Surrogate-model predictions

surrogate HSE06 gives the Cl interstitial paired with Li at an interstitial site at nearest-neighbour distance in diamond cubic Si (Fd-3m) (remark: shallow levels aren't counted) an energy of the +2/+1 transition below the conduction band bottom of 0.47 eV.
estimated HSE06 gives the Fe_Hf-Mn_Hf pair in polar orthorhombic HfO2 (remark: shallow levels aren't counted) an energy of the 0/-1 transition above the valence band top of 1.4 eV.
surrogate HSE06 gives S substituting for N adjacent to one As atom in place of a host N atom in wurtzite AlN (P63mc) a complex binding energy with E_F at mid-gap of -0.03 eV.
estimated HSE06 gives N at an interstitial site paired with H at an interstitial site at nearest-neighbour distance in m-ZrO2 (remark: shallow levels aren't counted) a +4/+3 ionization level above the VBM of 0.9 eV.
ML-HSE06 predicts that the nearest-neighbour configuration of La substituting for Al and the As_O substitutional defect in alpha-Al2O3 (R-3c) has a binding energy evaluated at the valence band's top of 0.9 eV.
ML-predicted HSE06 predicts that the Br-on-C substitution next to an interstitial O atom in 4H-SiC (remark: shallow levels aren't counted) has a thermodynamic charge transition level (+3/+1) from the valence band of 0.66 eV.